# Machine-learning estimates for real and hypothetical materials (not first-principles results)

Formula, Space group, System, Theory, Surface energy [J m⁻²]
(110)-oriented Ru2HfSi surface, Fm-3m, -, ML-r2SCAN meta-GGA, 2.41
Sr3Ga2Se6, R3, (11-23) surface, ML-r²SCAN+rVV10, 0.59
La5AuSb4, I4/m, (121) surface, ML-r²SCAN+rVV10, 0.79
Ag16Al15SbSe8S24, P1, (100) surface, ML-r2SCAN meta-GGA, 0.51
(001)-oriented Tl2NiPu3O12 surface, P-1, -, ML-r²SCAN+U, 0.31
(111)-oriented Ba4CuNb3O12 surface, Im-3m, -, ML-r2SCAN meta-GGA, 0.92
(100)-oriented CaHg3Se4 surface, P-43m, -, ML-r²SCAN+rVV10, 0.27
(112)-oriented ZnGaIrO4 surface, Pnma, -, ML-r2SCAN meta-GGA, 1.47
(116)-oriented ThZrNi surface, I41/amd, -, ML-r2SCAN meta-GGA, 1.53
(001)-oriented CoNiGa2 surface, P21/m, -, ML-r2SCAN meta-GGA, 1.57
Y3GaN2, P63/mmc, (10-13) surface, ML-r2SCAN meta-GGA, 1.28
(121)-oriented Cs2InAsTe surface, Ima2, -, ML-r²SCAN+rVV10, 0.29
(021)-oriented Eu4Se4 surface, P21/c, -, ML-r²SCAN+rVV10, 0.77
(210)-oriented Ca3Sc2TaN15 surface, Pnma, -, ML-r²SCAN+rVV10, 0.77
(100)-oriented LaSc4As5 surface, I4/m, -, ML-r²SCAN+rVV10, 0.87
(100)-oriented Y2SbO surface, Pmmn, -, ML-r2SCAN meta-GGA, 0.84